Bi2Te2O in R-3m, No. 166 by ML-r²SCAN+D4 -> average lattice thermal conductivity κL at 300 K without isotope scattering (Boltzmann transport equation, r2SCAN) 1.98 W/mK
CuKCs4O2S in P4/mmm, No. 123 by ML-HSE06 -> predicted band gap 2.11 eV
Os(0001)/TiO2(001) (anatase type) interface by ML-r²SCAN+rVV10 with HSE06 band edges -> barrier height ΦBn 0.48 eV
ordered Al0.75Ga0.25CdSbTe(01-1) slab in P-1, No. 2 by ML-r2SCAN -> ionisation energy 5.17 eV
GaAs–In0.25Al0.75As0.75Sb0.25 heterointerface grown on Ge(110) by ML-HSE06+SOC (remark: this method failed a lab check) -> valence-band edge of GaAs above that of In0.25Al0.75As0.75Sb0.25 -0.19 eV
melt-quenched amorphous Si16.4Ta14.5O69.1 by an ML model of a learned potential -> specific mass 4.37 g/cm³
Ru3Ca6O14 in P3, No. 143 by ML-PBEsol+U -> static dielectric constant 15.1
melt-quenched amorphous Si28.7Zr5.5O60.5N5.3 by ML-r²SCAN with HSE06's shift (remark: a learned potential made the glass; this method failed a lab check) -> predicted E_Tauc 5.24 eV